Machine-learning estimates, not calculations

Q: What does ML-r²SCAN+rVV10 give for a cubic MgAu(111)/cubic HoTl(111) junction?
A: The work of separation per unit area is 2.2 J/m2.

Q: What does ML-r²SCAN+rVV10 give for Pmmn Cu3Al(100) on Fm-3m Co(100)?
A: The work of separation per unit area is 3.66 J/m2.

Task: estimate the ML-r²SCAN+rVV10 result for a tetragonal V5Si3(100)/rock-salt TbAs(100) junction.
Answer: work of separation per unit area 2.55 J/m2

Q: What does ML-r²SCAN+rVV10 give for a tetragonal YB4(100)/orthorhombic PtSi(100) junction?
A: The work of separation per unit area is 3.3 J/m2.

Q: What does ML-r²SCAN+rVV10 give for a hexagonal Zr3Al3C5(0001)/fcc Pt(110) junction?
A: The work of separation per unit area is 4.64 J/m2.

Task: estimate the ML-r²SCAN+rVV10 result for I4/mcm CoSn2(101) on Pnma Nb2C(100).
Answer: work of separation per unit area 2.9 J/m2

Task: estimate the ML-r²SCAN+rVV10 result for an emplectite BiCuS2(001)/monoclinic BiS2(10-1) junction.
Answer: work of separation per unit area 0.6 J/m2

Task: estimate the ML-r²SCAN+rVV10 result for a tetragonal CuAu(101)/L12 ThRh3(100) junction.
Answer: work of separation per unit area 3.33 J/m2

Q: What does ML-r²SCAN+rVV10 give for Y(0001)/M′-fergusonite-structured YTaO4(010) (remark: this method failed a lab check: a work of adhesion's change between two substrates)?
A: The interface separation energy is 1.55 J/m2.

Q: What does ML-r²SCAN+rVV10 give for P-3m1 La2O2S(01-11) on Pmn21 Cu2MgSiS4(010)?
A: The work of separation per unit area is 0.45 J/m2.

Task: estimate the ML-r²SCAN+rVV10 result for CoAl(110)/trigonal boria-structured B2O3(01−11) (remark: this method failed a lab check: a work of adhesion's change between two substrates).
Answer: interface separation energy 0.42 J/m2

Q: What does ML-r²SCAN+rVV10 give for Fm-3m NaCl(110) on P63/mmc BN(0001)?
A: The work of separation per unit area is 0.23 J/m2.

Task: estimate the ML-r²SCAN+rVV10 result for a hexagonal Ta5N6(0001)/rhombohedral Bi2Te3(0001) junction (remark: this method failed a lab check: work of separation).
Answer: work of separation per unit area 1.74 J/m2

Q: What does ML-r²SCAN+rVV10 give for a hexagonal Ni3N(10-11)/tetragonal Sn(101) junction?
A: The work of separation per unit area is 3.32 J/m2.

Task: estimate the ML-r²SCAN+rVV10 result for Pm-3m SrHg(110) on Fm-3m K2SiF6(111) (remark: this method failed a lab check: work of separation).
Answer: work of separation per unit area 0.29 J/m2

Task: estimate the ML-r²SCAN+rVV10 result for P4/mmm CoPt(100) on P6/mmm SrAg5(0001).
Answer: work of separation per unit area 2.73 J/m2

Q: What does ML-r²SCAN+rVV10 give for an orthorhombic NiSi(011)/orthorhombic Ca2Sn(100) junction (remark: this method failed a lab check: work of separation)?
A: The work of separation per unit area is 1.98 J/m2.

Task: estimate the ML-r²SCAN+rVV10 result for P-31m Ta2N(10-10) on Pnma Sr3SiO(010) (remark: this method failed a lab check: work of separation).
Answer: work of separation per unit area 2 J/m2

Q: What does ML-r²SCAN+rVV10 give for an antifluorite Ir2P(100)/hexagonal VP(10-10) junction?
A: The work of separation per unit area is 4.55 J/m2.

Q: What does ML-r²SCAN+rVV10 give for Ag(001)/TiSi-terminated Mn5Si3-structured Ti5Si3(10−11) (remark: this method has passed no lab check, and failed one on pairs that react)?
A: The interface separation energy is 2.3 J/m2.

Task: estimate the ML-r²SCAN+rVV10 result for CuZn(110)/C(001) (diamond type) (remark: this method failed its lab check).
Answer: interface separation energy 2.87 J/m2

Task: estimate the ML-r²SCAN+rVV10 result for I4/m Hf5Te4(110) on Fm-3m Al(111).
Answer: work of separation per unit area 1.17 J/m2

Q: What does ML-r²SCAN+rVV10 give for Pnma Ca2SiO4(010) on R-3m RbSmSe2(10-14)?
A: The work of separation per unit area is 0.92 J/m2.

Task: estimate the ML-r²SCAN+rVV10 result for Pnma Sb2S3(100) on F-43m SiGe(110).
Answer: work of separation per unit area 1.01 J/m2

Q: What does ML-r²SCAN+rVV10 give for a cubic RuS2(100)/orthorhombic RuGa2(001) junction?
A: The work of separation per unit area is 1.91 J/m2.

Q: What does ML-r²SCAN+rVV10 give for P6/mmm ThNi2(0001) on P63/mmc Hf(0001)?
A: The work of separation per unit area is 4.83 J/m2.

Q: What does ML-r²SCAN+rVV10 give for P6/mmm LaGa2(0001) on Pm-3m TaIr3(100)?
A: The work of separation per unit area is 3.98 J/m2.

Q: What does ML-r²SCAN+rVV10 give for an orthorhombic Na2PtO2(011)/orthorhombic BaCO3(001) junction?
A: The work of separation per unit area is 1.12 J/m2.

Q: What does ML-r²SCAN+rVV10 give for a cubic ZrMo2(110)/rock-salt NaI(110) junction (remark: this method failed a lab check: work of separation)?
A: The work of separation per unit area is 0.89 J/m2.

Task: estimate the ML-r²SCAN+rVV10 result for a rhombohedral YOF(0001)/cubic Na2S(110) junction.
Answer: work of separation per unit area 0.42 J/m2

Q: What does ML-r²SCAN+rVV10 give for an orthorhombic Sr2Nb2O7(010)/hexagonal WSe2(0001) junction?
A: The work of separation per unit area is 0.31 J/m2.

Q: What does ML-r²SCAN+rVV10 give for a cubic LaRh2(111)/cubic Laves phase PrPt2(111) junction?
A: The work of separation per unit area is 3.82 J/m2.